Machine-learning estimates for possibly hypothetical materials (not simulated directly)

[ML-r2SCAN meta-GGA] NiNd2BaO5 [No. 140]: phonon free energy at 50 K = 49.3 meV/atom
[ML-r2SCAN meta-GGA] AlMnGe2 [No. 63]: phonon free energy at 50 K = 33.9 meV/atom
[ML-r2SCAN meta-GGA] Sc3Zn [P63/mmc]: phonon free energy at 50 K = 28.7 meV/atom
[ML-r2SCAN meta-GGA] Cd4LaBa9Te2O16 [No. 121]: phonon free energy at 50 K = 38.2 meV/atom
[ML-r2SCAN meta-GGA] AlSc3C [No. 221]: phonon free energy at 50 K = 51.0 meV/atom
[ML-r²SCAN+U] Co2Pt2O7 [Fd-3m]: phonon free energy at 50 K = 69.1 meV/atom
[ML-r²SCAN+U] Sr2CoVO6 [Fm-3m]: phonon free energy at 50 K = 63.6 meV/atom
[ML-r²SCAN+rVV10] O6H6N4Pt2 [No. 14]: phonon free energy at 50 K = 174.2 meV/atom
[ML-r²SCAN+U] ZnCdSb4Mo2O14 [P-1]: phonon free energy at 50 K = 62.1 meV/atom
[ML-r²SCAN+U] AlMoB2O6 [No. 122]: phonon free energy at 50 K = 109.2 meV/atom
[ML-r2SCAN meta-GGA] SnGa4S7 [No. 31]: phonon free energy at 50 K = 39.1 meV/atom
[ML-r²SCAN+U+rVV10] NpNaF6 [No. 157]: phonon free energy at 50 K = 46.0 meV/atom
[ML-r²SCAN+U] ZrCa2O5 [No. 62]: phonon free energy at 50 K = 60.9 meV/atom
[ML-r²SCAN+rVV10] In2ZnTe2S2 [No. 1]: phonon free energy at 50 K = 27.2 meV/atom
[ML-r2SCAN meta-GGA] RhGaF6 [No. 148]: phonon free energy at 50 K = 60.1 meV/atom
[ML-r2SCAN meta-GGA] NiMgYbH4 [No. 198]: phonon free energy at 50 K = 119.1 meV/atom
[ML-r²SCAN+rVV10] CrSiSe3 [R-3]: phonon free energy at 50 K = 38.9 meV/atom
[ML-r2SCAN meta-GGA] Ag2SrS2 [No. 164]: phonon free energy at 50 K = 23.4 meV/atom
[ML-r²SCAN+U+rVV10] MnCl2 (manganese dichloride) [No. 164]: phonon free energy at 50 K = 30.5 meV/atom
[ML-r2SCAN meta-GGA] HfAg3NaTe4 [No. 215]: phonon free energy at 50 K = 16.9 meV/atom
[ML-r2SCAN meta-GGA] Na2MoO4 (disodium molybdate) [No. 227]: phonon free energy at 50 K = 64.2 meV/atom
[ML-r2SCAN meta-GGA] Re2Bi2O9 [No. 139]: phonon free energy at 50 K = 60.9 meV/atom
[ML-r²SCAN+U] Ni11V4Mn3Y12O48 [No. 2]: phonon free energy at 50 K = 66.7 meV/atom
[ML-r2SCAN meta-GGA] LaGe [Cmcm]: phonon free energy at 50 K = 20.6 meV/atom
[ML-r²SCAN+rVV10] NaLaBaTe2S [No. 63]: phonon free energy at 50 K = 20.9 meV/atom
[ML-r2SCAN meta-GGA] Gd3Lu4ScH8O8 [P1]: phonon free energy at 50 K = 101.2 meV/atom
[ML-r²SCAN+U] Co7Si6O12Cl14 [No. 143]: phonon free energy at 50 K = 62.8 meV/atom
[ML-r2SCAN meta-GGA] Ba3CaSeO6 [R-3c]: phonon free energy at 50 K = 47.3 meV/atom
[ML-r²SCAN+rVV10] PuP2S7 [Fddd]: phonon free energy at 50 K = 48.0 meV/atom
[ML-r²SCAN+rVV10] Nb2AgF12 [No. 2]: phonon free energy at 50 K = 52.8 meV/atom
[ML-r2SCAN meta-GGA] CoCa3ON2 [No. 123]: phonon free energy at 50 K = 54.6 meV/atom
[ML-r2SCAN meta-GGA] Zr2RaO5 [No. 12]: phonon free energy at 50 K = 57.3 meV/atom